These calculated values have been blurred a little, so none is exact

| Crystal | Space group | System | Theory | 0/-1 thermodynamic level (from VBM) [eV] |
|---|---|---|---|---|
| HfZrO4 | Pc | nearest-neighbor pair of a Sr_Hf substitution and La in place of one Zr atom, an ordered alloy | approximate HSE06 | 0.85 |